Estimates for ideal, clean interfaces

{"compound": "Pnnm CrB4 (100) on a Fd-3m SrPd2 (100) substrate", "method": "surrogate r²SCAN+rVV10", "interface separation energy [J m-2]": 3.37}